ScCrMn (I212121) was studied in ML-r2SCAN, where its plasma frequency ωp equals 1.8 eV.
VRh on SiGe (100) was studied in ML-r2SCAN with HSE06 band edges (remark: this method failed a lab check), where its Schottky barrier height for electrons equals 0.7 eV.
Al4Cu4GdGe8MgMn2 (Fmmm) was studied in ML-r2SCAN, where its B0 equals 95 GPa.
Cl4Cs2Si (Pnma) was studied in ML-r2SCAN+rVV10, where its mh* equals 4 m₀.
F7O11Rb6S5Sb (P-1) was studied in ML-r2SCAN+rVV10, where its E_form equals -2.1 eV atom⁻¹.
Within ML-r2SCAN with HSE06 band edges, VPt3 on diamond (110) (remark: this method failed a lab check) is found to have a Schottky barrier height for electrons of 4.2 eV.
Within ML-r2SCAN, the (01-12) face of OsW3Zr2 (R-3m) is found to have an E_surf of 3.1 J/m^2.
Within ML-r2SCAN, a film of crystalline W3TaN4 on amorphous HfO2 (remark: a learned potential made the glass) is found to have a rigid work of separation of 1.4 J/m^2.
La3NiGa5 (P-62m) was studied in ML-r2SCAN, where its B0 equals 69 GPa.
Within ML-r2SCAN, WB on AlN (0001) is found to have a specific interface energy γi of 2.9 J/m^2.
HfS2 (0001) on a ZnSe (110) substrate was studied in ML-r2SCAN+rVV10 with HSE06 band edges, where its hole barrier from HfS2 into ZnSe equals -0.7 eV.
Within ML-DD-RSH-CAM, a P-for-N substitution in N4Si3 (Fd-3m) (remark: further charges may be stable) is found to have a (1−/0) defect level above the top of the valence band of 4.8 eV.
amorphous yttrium silicon aluminum oxide (Y0.48Si0.36Al0.16O1.68) was studied in ML-r2SCAN (remark: a learned potential made the glass), where its zero-frequency dielectric constant equals 11.
Within ML-r2SCAN, the Ti–Zn exchange defect in Te3TiZn (R-3) (charge: 0) is found to have a formation energy of a close antisite pair of 0.8 eV.
a film of crystalline Ti3HfN4 on amorphous ZrO2 was studied in ML-r2SCAN (remark: a learned potential made the glass; this method failed a lab check), where its effective gate work function φm,eff equals 3.6 eV.
Au and Pd on each other's sites in Mg16NbPdRh2Au2 (P1) (charge: 0) was studied in ML-r2SCAN, where its formation energy of a close antisite pair equals -0.1 eV.
Within ML-r2SCAN, ordered Sr0.1875Ca0.8125 (Amm2) is found to have a predicted band gap Eg of 0.0 eV.
a-Ta-Se-Te (41 at.% Se and 5 at.% Te, balance Ta) was studied in ML-r2SCAN+rVV10 (remark: a learned potential made the glass), where its energy of formation from the elements equals -0.5 eV atom⁻¹.
Within ML-r2SCAN, YScNi2 (Amm2) is found to have an E_form of -0.4 eV atom⁻¹.
amorphous SiO2/HfO2 with an oxide layer of 75% Sn and 25% Al was studied in ML-r2SCAN (remark: a learned potential made the glass; this method failed a lab check; the HfO2 is largely crystalline), where its threshold voltage shift equals 0.02 V.
The (10-10) face of O8Pb6Si (P63mc) was studied in ML-RPBE, where its DFT (RPBE) adsorption energy for H* equals 0.1 eV.
Within ML-r2SCAN, Ra2EuCu6Mo3O12 (P4/mmm) is found to have a modulus of rigidity (G) of 59 GPa.
An O-for-As substitution in As2CaGa2 (R-3m) (at the chemical potential limit most favorable to the defect) was studied in ML-r2SCAN with HSE06 band edges (remark: further charges may be stable), where its defect formation energy E^f for a mid-gap Fermi level equals 1.7 eV.
amorphous titanium phosphorus hafnium oxide (Ti0.42P0.31Hf0.27O2.155) was studied in ML-r2SCAN+rVV10 (remark: a learned potential made the glass), where its density equals 4.7 g/cm^3.